Estimated by a model fitted to DFT

compound, theory, remark, work of separation [J/m²]
V3B2(201) (P4/mbm) grown on LaCu2(10-11) (P6/mmm), estimated r²SCAN+rVV10, -, 3.19
Au(110) (Fm-3m) grown on Mo5Si3(110) (I4/mcm), estimated r²SCAN+rVV10, -, 3.18
Pm(0001) (P63/mmc) grown on Cr5B3(112) (I4/mcm), estimated r²SCAN+rVV10, -, 3.75
LiTl(111) (Pm-3m) grown on Rh(111) (Fm-3m), estimated r²SCAN+rVV10, -, 2.66
NiAs(10-10) (P63/mmc) grown on VB2(10-12) (P6/mmm), estimated r²SCAN+rVV10, -, 2.75
YPt2(110) (Fd-3m) grown on Cu2ZnGeS4(110) (I-42m), estimated r²SCAN+rVV10, this method failed a lab check: work of separation, 1.78
Pd4S(001) (P-421c) grown on LiCl(100) (Fm-3m), estimated r²SCAN+rVV10, this method failed a lab check: work of separation, 0.83
TiC(100) (Fm-3m) grown on ZnGeP2(110) (I-42d), estimated r²SCAN+rVV10, this method failed a lab check: work of separation, 1.09
P63/mmc La(0001) on R-3m Y2C(0001), estimated r²SCAN+rVV10, -, 1.85
Ir(001)/MoN(10−11), estimated r²SCAN+rVV10, "this method has passed no lab check, and failed one on pairs that react", 4.57
SrPd5(0001) (P6/mmm) grown on TmTl(111) (Pm-3m), estimated r²SCAN+rVV10, -, 3.96
ScAl3(100) (Pm-3m) grown on V2B3(010) (Cmcm), estimated r²SCAN+rVV10, -, 5.07
Mo2C(010) (Pbcn) grown on W(110) (Pm-3n), estimated r²SCAN+rVV10, -, 5.57
R-3c NdAlO3(01-12) on Pm-3m SrTiO3(110), estimated r²SCAN+rVV10, -, 1.74
ZrRu(100) (Pm-3m) grown on SnO2(110) (P42/mnm), estimated r²SCAN+rVV10, this method failed a lab check: work of separation, 4.32
I41md NbAs(001) on P21/c Pd7Se2(001), estimated r²SCAN+rVV10, -, 3.85